A fitted model's guesses for materials that may not exist.

With ML-r²SCAN, we obtain for Sr2BeO3 (Imm2) a highest figure of merit for piezoelectric energy harvesting of 9.5 GPa.
With ML-PBEsol+U, we obtain for orthorhombic BaMgSnS4 (Ama2) a highest figure of merit for piezoelectric energy harvesting of 1.2 GPa.
Calculations on orthorhombic MgBeSe2 (Pmc2_1) with ML-r²SCAN yield a highest figure of merit for piezoelectric energy harvesting of 0.6 GPa.
With ML-r²SCAN, we obtain for hexagonal Sr3ZnTiWO9 (P6_3mc) a highest figure of merit for piezoelectric energy harvesting of 0.7 GPa.
Calculations on tetragonal PtMnO4 (I4_1md) with ML-r²SCAN yield a highest figure of merit for piezoelectric energy harvesting of 0.3 GPa.
Calculations on orthorhombic Y4Al3Ag3S12 (C222) with ML-r²SCAN yield a highest figure of merit for piezoelectric energy harvesting of 0.7 GPa.
Calculations on Pr13Gd3O24 (C2) with ML-r2SCAN and HSE06 yield a highest figure of merit for piezoelectric energy harvesting of 0.0 GPa.
With ML-r²SCAN, we obtain for stannite copper magnesium tin sulfide a highest figure of merit for piezoelectric energy harvesting of 0.9 GPa.
With ML-r2SCAN+U and HSE06, we obtain for ZnMnFe4S8 (F-43m) a highest figure of merit for piezoelectric energy harvesting of 0.1 GPa.
With ML-r²SCAN, we obtain for monoclinic Sr2NbO(PO4)2F (P2_1) a highest figure of merit for piezoelectric energy harvesting of 0.1 GPa.
With ML-r2SCAN and HSE06, we obtain for hexagonal Sc3BeCrS7 (P6_3) a highest figure of merit for piezoelectric energy harvesting of 0.9 GPa.
Calculations on CaB2GeO6 (Cc) with ML-r²SCAN yield a highest figure of merit for piezoelectric energy harvesting of 6.1 GPa.